Within ML-r²SCAN+rVV10, a (111)-oriented surface of monoclinic S₁₂N₂F₁₀ [C2/c] is found to have a surface energy γ of 0.1 J/m^2.

Within ML-r²SCAN+rVV10 with HSE06 band edges, a nitrogen dopant on a sulfur site in trigonal PtSeS [P3m1] (at the allowed chemical potentials that minimize its formation energy) (remark: further charges may be stable) is found to have a ΔH_f (E_F = E_VBM + E_g/2) of 3.6 eV.

Within ML-r2SCAN, rhombohedral LiAcYAl₃H₁₆ [R3̄m] is found to have a m_e* of 0.7 m0.

Within ML-r²SCAN with HSE06 band edges, an arsenic dopant on a sulfur site in tetragonal Al₂CS [P4̄m2] (remark: further charges may be stable) is found to have an acceptor level (0/-) above E_v of 0.7 eV.

melt-quenched amorphous 53.3ZrO₂-35.6HfO₂-11.1Lu₂O₃ (mol%) was studied in ML-r²SCAN+rVV10 (remark: a learned potential made the glass), where its mass density ρ_m equals 7.5 g/cc.

A (001)-oriented surface of tetragonal Fr₂PdCl₄ [P4/ncc] (from the bulk band edges) was studied in ML-HSE06, where its ionization energy equals 5.9 eV.

A vanadium dopant on an aluminum site in cubic AlP (aluminium phosphide) [F4̄3m] (at the allowed chemical potentials that minimize its formation energy) was studied in ML-r²SCAN with HSE06 band edges (remark: further charges may be stable), where its ΔH_f (E_F = E_VBM + E_g/2) equals 1.6 eV.

tetragonal Hf₂MnSi₆ [P4/mbm] was studied in ML-r2SCAN, where its shear modulus equals 110 GPa.